Task: estimate the ML-r2SCAN+rVV10, from the Fermi surface result for Lu2NSe (No. 152).
Answer: mean plasma frequency 2.4 eV

Task: estimate the ML-r2SCAN result for CaSc3Pt4 (No. 123).
Answer: plasma frequency 6.2 eV

Q: What does ML-r2SCAN give for Ga2Ni2Sn (No. 15)?
A: The plasma frequency is 4.5 eV.

Q: What does ML-r2SCAN give for Ca4GdY4Al4Zn3 (P4mm)?
A: The plasma frequency is 2.7 eV.

Task: estimate the ML-r2SCAN result for Mg3Cu2In3 (No. 189).
Answer: plasma frequency 6.8 eV

Q: What does ML-r2SCAN give for YZrSiS (No. 186)?
A: The plasma frequency is 3.7 eV.

Q: What does ML-r2SCAN+rVV10 give for Ca4Hf2Sc2In3Bi10 (No. 10)?
A: The plasma frequency is 2.9 eV.

Task: estimate the ML-r2SCAN result for TaW4V (No. 11).
Answer: plasma frequency 6.0 eV

Task: estimate the ML-r2SCAN result for La2Ag2Sn (Immm).
Answer: plasma frequency 3.1 eV

Task: estimate the ML-r2SCAN result for NiMo4S8 (No. 194).
Answer: plasma frequency 1.2 eV

Q: What does ML-r2SCAN give for Dy2PtZn6Si4 (No. 166)?
A: The plasma frequency is 3.7 eV.

Task: estimate the ML-r2SCAN result for Ba3PdAu (P-3m1).
Answer: plasma frequency 2.6 eV